Neural-network predictions (not simulated directly)

PtAu2Ga2 (space group Cmmm); ML-r²SCAN; interband ε2 (2 eV): 14
orthorhombic Hf2Na5Rh (space group Pbam, No. 55); ML-r²SCAN; interband ε2 (2 eV): 11
hexagonal CaFe12Si8Sr3 (space group P6_3/mmc, No. 194); ML-r²SCAN; interband ε2 (2 eV): 15
tetragonal AgAuPt6 (space group P4/mmm, No. 123); ML-r²SCAN; interband ε2 (2 eV): 19